Estimates, from a fitted model

For each compound: ML-estimated band-gap energy [eV]; ML-estimated formation enthalpy per atom [eV/atom]; ML-estimated thermal conductivity k [W/(m K)]
Sr6Si3Sn2Se6S8 is 2.43 -1.50 0.64
MoTiS4 is 0.65 -1.13 6.7
trigonal Hf0.48Ti0.52Se2 (space group P-3m1) is 0.28 -1.33 2.85
tetragonal NaB3P2O0.6S9.4 (space group I41/a) is 3.40 -0.63 1.79
Sn3CuS5 is 0.98 -0.47 1.28
PbSe0.8S0.2 is 0.24 -0.49 1.42
Gd3BWS9 is 2.06 -1.48 1.19
Mg0.83Mn0.17SiN2 is 4.33 -1.35 10.9